These calculated values have been blurred a little, so none is exact

* bixbyite Y2O3, interstitial O paired with interstitial O: approximate HSE06 neutral binding energy -0.05 eV
* wurtzite ZnO, N on the O sublattice immediately neighbouring a single S atom replacing O: approximate HSE06 (remark: N_O–S_O can rearrange into a lower defect) energy released by the reaction N_O(0) + S_O(0) → N_O–S_O(0) -0.23 eV
* crystalline InGaZnO4, with Ga and Zn ordered in rows, Sn in place of one In atom next to an extra, interstitial F atom: approximate HSE06 (remark: Sn_In–F_i(0) is lower with its parts further apart; Sn_In–F_i can rearrange into a lower defect; F_i can rearrange into a lower defect) E_B (neutral) 2.7 eV
* α-Al2O3 (space group R-3c), F on O's site next to Hf on Al's site: approximate HSE06 neutral-state association energy 1.86 eV
* wurtzite GaN (space group P63mc), Sn on Ga's site next to interstitial N: approximate HSE06 equilibrium binding energy at the valence band's top -1.37 eV
* 4H-silicon carbide, interstitial fluorine atom adjacent to vanadium at the silicon position: approximate HSE06 complex binding energy (positive means attraction) for neutral pair from neutral constituents 1.89 eV
* monoclinic HfO2, nearest-neighbor pair of a F_i interstitial and In in place of one Hf atom: approximate HSE06 (remark: In_Hf–F_i can rearrange into a lower defect; F_i can rearrange into a lower defect) charge-conserving binding energy for In_Hf(-1) + F_i(-1) → In_Hf–F_i(-2) -0.24 eV
* molybdenite (MoS2) (space group P63/mmc), Se on S's site next to a vacancy of Mo: approximate HSE06 (remark: Se_S–v_Mo(-3) may not be converged; v_Mo(-3) may not be converged) fixed-charge binding energy (q = -3) 0.56 eV
* c-Si, nitrogen interstitial beside a hydrogen atom at an interstitial site: approximate HSE06 binding energy (positive if they attract) (Fermi level at the conduction band's bottom) 2.2 eV
* beta-Si3N4, C substituting for N as a nearest neighbour of a vacancy left by a missing N atom: approximate HSE06 stabilization energy of the pair in C_N(-1) + v_N(-1) → C_N–v_N(-2) -0.57 eV
* monoclinic ZrO2, Al substituting for Zr next to substitutional Cl on the O sublattice: approximate HSE06 binding energy (positive if they attract) (Al_Zr(-1) + Cl_O(0) → Al_Zr–Cl_O(-1)) 1.75 eV
* cubic CdTe, Cl on Te's site next to Cl on Te's site: approximate HSE06 (remark: the host may rearrange around Cl_Te–Cl_Te(0)) binding energy (positive if they attract) (between neutral defects) -0.28 eV